Neither calculated nor measured, every value below is a machine-learned model's estimate of what the named method would find. Some random noise has been added.

Estimated hybrid DFT (HSE06) predicts the complex binding energy for neutral pair from neutral constituents (energy released on pairing) for a vacancy of Al next to Mn on Al's site in α-Al2O3 (R-3c) to be about 2.16 eV.
Based on estimated hybrid DFT (HSE06), the binding energy (positive if they attract) (between neutral defects) for Be on Y's site next to interstitial Zr in cubic Y2O3 (Ia-3) is estimated at about 8.1 eV.
Turning to F on As's site next to interstitial Sc in zinc-blende AlAs (F-43m), the estimated hybrid DFT (HSE06) complex binding energy for neutral pair from neutral constituents (positive = bound) amounts to 1.31 eV.
For the Hf_i–Na_i pair in zinc oxide (ZnO), the pairing energy (neutral pair from neutral constituents, positive means attraction) at the estimated hybrid DFT (HSE06) level of theory is about 0.7 eV.
The estimated hybrid DFT (HSE06) value of the binding energy (positive if they attract) (between neutral defects) for Si on F's site next to Si on F's site in CaF2 (Fm-3m) is about 0.5 eV.
[estimated hybrid DFT (HSE06)] The E<sub>b</sub> (positive if bound) for neutral pair from neutral constituents for the (Se<sub>O</sub>–B<sub>i</sub>) defect complex in cassiterite (SnO<sub>2</sub>) is 0.2 eV.
Estimated pair binding energy (energy cost of separating the pair) for neutral defects for magnesium replacing zinc neighboring an interstitial palladium atom in wurtzite zinc(II) oxide (P6_3mc, #186) (estimated hybrid DFT (HSE06)): 1.07 eV.
